Output of a DFT surrogate for known or invented materials.

We ran ML-r2SCAN+U on Ca10CoCr9O40 (I-4m2) (remark: without LO-TO splitting) and found that its ω_max(Γ) is 998 cm-1. We ran ML-DFT-r2SCAN on AgAuCo2F13 (R32) (remark: without LO-TO splitting) and found that its ω_max(Γ) is 632 cm-1. When Ba5F21SrZn6 (R-3m) is calculated with ML-DFT-r2SCAN (remark: without LO-TO splitting), the ω_max(Γ) is 451 cm-1. When AgAsO4Zn (I-4) is calculated with ML-DFT-r2SCAN (remark: without LO-TO splitting), the ω_max(Γ) is 826 cm-1. We ran ML-r2SCAN+rVV10 on Zn2Ni3SeS4 (Pmm2) (remark: without LO-TO splitting) and found that its ω_max(Γ) is 362 cm-1. We ran ML-DFT-r2SCAN on Ge3SiTe5 (P21/c) (remark: without LO-TO splitting) and found that its ω_max(Γ) is 363 cm-1. When Ca2ClCrO4 (Pbcm) is calculated with ML-r2SCAN+U (remark: without LO-TO splitting), the ω_max(Γ) is 897 cm-1. When AlLaO3 (R-3c) is calculated with ML-r2SCANh (remark: without LO-TO splitting), the ω_max(Γ) is 768 cm-1. When Cl5CuTe (C2) is calculated with ML-r2SCAN+U+rVV10 (remark: without LO-TO splitting), the ω_max(Γ) is 326 cm-1. We ran ML-r2SCAN+U on CaMgNiO12SnW4 (P1) (remark: without LO-TO splitting) and found that its ω_max(Γ) is 802 cm-1. We ran ML-r2SCANh on ordered Cd0.5Zn0.5BeO2 (Pc) (remark: without LO-TO splitting) and found that its ω_max(Γ) is 787 cm-1. When CaCd7O8 (P3m1) is calculated with ML-DFT-r2SCAN (remark: without LO-TO splitting), the ω_max(Γ) is 508 cm-1. We ran ML-r2SCAN+U on double perovskite Ca2MgO6W (remark: without LO-TO splitting) and found that its ω_max(Γ) is 834 cm-1. We ran ML-DFT-r2SCAN on CuSe2Y (P3m1) (remark: without LO-TO splitting) and found that its ω_max(Γ) is 222 cm-1. We ran ML-DFT-r2SCAN on B6Hg7O18Sn (R-3) (remark: without LO-TO splitting) and found that its ω_max(Γ) is 1301 cm-1. When MnSO3 (R-3) is calculated with ML-r2SCAN+U (remark: without LO-TO splitting), the ω_max(Γ) is 999 cm-1.